Machine-learning estimates, not calculations

niobium arsenide (101) [I41md]/titanium aluminum carbide 312 (0001) [P63/mmc] interface by surrogate r2SCAN+rVV10 -> ideal work of separation 3.67 J/m2
Pm-3m TiTc(110) on Im-3m Mo(111) by surrogate r2SCAN+rVV10 -> ideal work of separation 4.58 J/m2
Cs2HgO2(001) [I4/mmm]/beryllium sulfide (110) [F-43m] interface by surrogate r2SCAN+rVV10 -> ideal work of separation 0.28 J/m2
TmTl(111) [Pm-3m]/CaAg(111) [Cmcm] interface by surrogate r2SCAN+rVV10 -> ideal work of separation 1.63 J/m2
calcium oxide (100) [Fm-3m]/Ca2PI(10-14) [R-3m] interface by surrogate r2SCAN+rVV10 -> ideal work of separation 0.5 J/m2
Pm-3m TiRu(100) on P63/mmc BN(0001) by surrogate r2SCAN+rVV10 (remark: this method failed a lab check: work of separation) -> ideal work of separation 1.32 J/m2
SrGa4O7(001) [C2/c]/rubidium oxide (110) [Fm-3m] interface by surrogate r2SCAN+rVV10 -> ideal work of separation 1.01 J/m2
osmium(0001)/Ti-terminated titanium diboride (0001) (aluminium diboride type) interface by surrogate r2SCAN+rVV10 (remark: this method has passed no lab check, and failed one on pairs that react) -> ideal work of separation 6.03 J/m2
actinium(110) [Fm-3m]/AlInAs2(112) [P-4m2] [zincblende (110)] interface by surrogate r2SCAN+rVV10 (remark: this method failed a lab check: work of separation) -> ideal work of separation 1.94 J/m2
Fd-3m LaNi2(110) on Pm-3m ScF3(110) by surrogate r2SCAN+rVV10 (remark: this method failed a lab check: work of separation) -> ideal work of separation 1.08 J/m2
ScPt(110) [Pm-3m]/lithium antimonide (111) [Fm-3m] interface by surrogate r2SCAN+rVV10 (remark: this method failed a lab check: work of separation) -> ideal work of separation 1.05 J/m2
P6/mmm SrPd5(0001) on Fddd TiSi2(001) by surrogate r2SCAN+rVV10 -> ideal work of separation 4.28 J/m2
Hf3Al3C5(0001) [P63/mmc]/magnesium titanate (0001) [R-3] interface by surrogate r2SCAN+rVV10 (remark: this method failed a lab check: work of separation) -> ideal work of separation 2.19 J/m2
F-43m InP(110) on Cmc21 K2S3(100) by surrogate r2SCAN+rVV10 -> ideal work of separation 0.68 J/m2
Fm-3m Ag(110) on P4/nmm InBi(102) by surrogate r2SCAN+rVV10 -> ideal work of separation 1.3 J/m2
actinium dihydride (110) [Fm-3m]/lanthanum aluminate (11-20) [R-3c] interface by surrogate r2SCAN+rVV10 (remark: this method failed a lab check: work of separation) -> ideal work of separation 1.16 J/m2
Ti2Se(010) [Pnnm]/molybdenum diphosphide (010) [Cmc21] interface by surrogate r2SCAN+rVV10 -> ideal work of separation 2.39 J/m2
palladium(110) [Fm-3m]/barium chloride (001) [Pnma] interface by surrogate r2SCAN+rVV10 (remark: this method failed a lab check: work of separation) -> ideal work of separation 0.9 J/m2
scandium trialuminide (100) [Pm-3m]/aluminum(111) [Fm-3m] interface by surrogate r2SCAN+rVV10 -> ideal work of separation 1.97 J/m2
zirconium nitride (100) [Fm-3m]/rubidium oxide (111) [Fm-3m] interface by surrogate r2SCAN+rVV10 (remark: this method failed a lab check: work of separation) -> ideal work of separation 0.37 J/m2
LaZn5(11-21) [P6/mmm]/ThIr5(11-21) [P6/mmm] interface by surrogate r2SCAN+rVV10 -> ideal work of separation 4.25 J/m2
hafnium diboride (0001) [P6/mmm]/La10Si8O3(10-10) [P6/mmm] interface by surrogate r2SCAN+rVV10 -> ideal work of separation 2.98 J/m2
nickel(111) [Fm-3m]/strontium fluoride (110) [Fm-3m] interface by surrogate r2SCAN+rVV10 (remark: this method failed a lab check: work of separation) -> ideal work of separation 0.56 J/m2
neodymium antimonide (100) [Fm-3m]/magnesium fluoride (110) [P42/mnm] interface by surrogate r2SCAN+rVV10 (remark: this method failed a lab check: work of separation) -> ideal work of separation 0.49 J/m2